In place of calculations or measurements, all entries below give a machine-learned model's estimate of what the named method would yield. Some random noise has been added.

For a system consisting of the zinc interstitial at the plane of contact between WC and Si(001) (remark: an idealized interface), the estimated r2SCAN meta-GGA segregation energy is -1.37 eV.
This section concerns Cd (hcp) on Si(110) with aluminum on a host lattice site at the interface (remark: an idealized interface), whose bulk-to-interface transfer energy (dopant energy at the best interface site minus that in the semiconductor) in estimated r2SCAN meta-GGA is -0.7 eV.
Modelling bismuth at a site normally held by Si at the junction of HfGe and Si(110) (remark: an idealized interface) with estimated r2SCAN meta-GGA, one finds that the best-site segregation energy is -0.9 eV.
The estimated r2SCAN meta-GGA data give the interfacial segregation energy for an interstitial zinc atom at the interface of Si(110) with an overlayer of NiB (relaxed from COD 9008947) (remark: an idealized interface) as -2.2 eV.
In this work, the interfacial dopant segregation energy for the Ta2Co/Si(001) heterointerface hosting substitutional phosphorus on the Si site (remark: an idealized interface) at the estimated r2SCAN meta-GGA level is about -0.6 eV.
Evaluating the best-site segregation energy (interface minus semiconductor interior) for an interface between NiP and Si(110) containing the Se_Si substitutional defect (remark: an idealized interface) with estimated r2SCAN meta-GGA gives about -2.3 eV.
The estimated r2SCAN meta-GGA prediction for the solute segregation energy (energy with the dopant at its preferred interface site less that with it in the semiconductor) of an interface between Zr5Si3 and Ge(110) containing tellurium at a site normally held by Ge (remark: an idealized interface) is -2.4 eV.
Result for an extra oxygen atom between lattice sites at the Si(001) face beneath a layer of Nb2Se (remark: an idealized interface), estimated r2SCAN meta-GGA level, interfacial dopant segregation energy: -1.5 eV.
The minimum segregation energy (interface minus semiconductor interior, at the most favourable site) obtained with estimated r2SCAN meta-GGA for the nitrogen interstitial at the interface of YNi on Ge(110) (remark: an idealized interface) is -3.2 eV.
Estimated r2SCAN meta-GGA predicts the interfacial dopant segregation energy for interstitial hafnium at the plane of contact between CaAl2 and Si(111) (remark: an idealized interface) to be -1.2 eV.
In this work, the interfacial segregation energy (energy at the preferred interface site, taking the semiconductor interior as zero) for an interstitial hafnium atom at the SiGe(110) face beneath a layer of ZrVSi (relaxed from COD 9008332) (remark: an idealized interface) at the estimated r2SCAN meta-GGA level is -2.77 eV.
The estimated r2SCAN meta-GGA result for the dopant segregation energy of an interface between amorphous ScTaO4 and SiGe(001) containing substitutional sulfur on the Si site (remark: an idealized interface; a learned potential made the glass) is -2.0 eV.
At the estimated r2SCAN meta-GGA level, the interface segregation energy for magnesium on a host lattice site at the YB2/Si(001) interface (remark: an idealized interface) is -2.89 eV.
When interstitial ruthenium at the interface that SiGe(001) forms with ScGe (remark: an idealized interface) is treated with estimated r2SCAN meta-GGA, the segregation energy (dopant energy at the best interface site minus that inside the semiconductor) is about -1.6 eV.
Property: dopant segregation energy (positive if the dopant prefers the semiconductor interior to every interface site); system: niobium at an interstitial site at the interface of Sc on Si(001) (remark: an idealized interface); estimated r2SCAN meta-GGA value: about -1.9 eV.
The estimated r2SCAN meta-GGA prediction for the minimum segregation energy (interface minus semiconductor interior, at the most favourable site) of molybdenum at an interstitial site at the YB12/Si(110) interface (remark: an idealized interface) is -1.22 eV.
